1. rhombohedral PaOTeBr (space group No. 160): ML-DFT-HSE06 electronic permittivity 9.2
2. monoclinic Sr5CaO6 (space group No. 12): ML-DFT-r2SCAN electronic permittivity 3.50
3. monoclinic Cu2CrO5 (space group No. 15): ML-r²SCAN+U and HSE06 electronic permittivity 5.39
4. orthorhombic MnZrO4 (space group No. 65): ML-HSE06, on the structure from r²SCAN electronic permittivity 6.05
5. trigonal ErMnPaO6 (space group No. 163): ML-DFT-HSE06 electronic permittivity 4.99
6. orthorhombic NaCaGaSe3 (space group No. 62): ML-HSEsol electronic permittivity 5.16
7. AgSi2P3 (space group Cc): ML-DFT-r2SCAN electronic permittivity 12.4
8. rhombohedral Ag3InF6 (space group No. 148): ML-DFT-r2SCAN electronic permittivity by r2SCAN 2.92
9. rhombohedral Ba5Nd3F19 (space group No. 160): ML-r²SCAN and HSE06 electronic permittivity 2.41
10. Ca4As2Te (space group I-42d): ML-r²SCAN and r²SCAN+rVV10 electronic permittivity 7.79
11. monoclinic LaMgTiN3 (space group No. 9): ML-DFT-r2SCAN electronic permittivity 6.86
12. triclinic Cs5KTi2O7 (space group No. 2): ML-r²SCAN and HSE06 electronic permittivity 2.92